Ga-Zr-P glass (28 at.% Zr and 21 at.% P, balance Ga) by ML-r²SCAN (remark: a learned potential made the glass) -> energy of formation ΔEf -0.48 eV atom⁻¹